Estimated by a model fitted to DFT

When Pm-3m Ni3Si(111) on P-3m1 MgI2(0001) is calculated with ML-estimated r2SCAN+rVV10 (remark: this method failed a lab check: work of separation), the work of separation is 0.4 J/m².
We ran ML-estimated r2SCAN+rVV10 on the Tl(0001)–rutile-type SiO2(110) interface (remark: this method failed a lab check: a work of adhesion's change between two substrates) and found that its work of separation is 0.63 J/m².
When Zn(0001) on S-ended Ti2SC(0001) (211 MAX structure) is calculated with ML-estimated r2SCAN+rVV10 (remark: this method has passed no lab check, and failed one on pairs that react), the work of separation is 1.02 J/m².
We ran ML-estimated r2SCAN+rVV10 on AgAuF4(100) [I4/mcm]/BaSrTi2O6(110) [I4mm] [perovskite (100)] and found that its work of separation is 1.12 J/m².